Estimated by a model fitted to DFT

1. Pt (111)/B-ended YB2 (0001) interface: ML-estimated r2SCAN+rVV10 (remark: this method has passed no lab check, and failed one on pairs that react) interfacial work of separation 5 J m-2
2. Pm-3m LaAlO3(110) on P-3m1 La2O3(0001): ML-estimated r2SCAN+rVV10 interfacial work of separation 1.6 J m-2
3. Pm-3m Ti3AlC(100) on Cmcm YGe3(010): ML-estimated r2SCAN+rVV10 interfacial work of separation 2.9 J m-2
4. cubic TbHg (100)/cubic ZnSe (100) interface: ML-estimated r2SCAN+rVV10 (remark: this method failed a lab check: work of separation) interfacial work of separation 2.5 J m-2
5. tetragonal V3B2 (110)/rhombohedral NiS (11-20) interface: ML-estimated r2SCAN+rVV10 interfacial work of separation 4.8 J m-2
6. I4/mcm Ni2B(101) on P42/mnm RuO2(110): ML-estimated r2SCAN+rVV10 interfacial work of separation 2.6 J m-2
7. cubic LaTe (100)/tetragonal Hf3Te2 (001) interface: ML-estimated r2SCAN+rVV10 interfacial work of separation 0.6 J m-2
8. Fm-3m NiSi2(110) on Fm-3m SnTe(110): ML-estimated r2SCAN+rVV10 (remark: this method failed a lab check: work of separation) interfacial work of separation 0.8 J m-2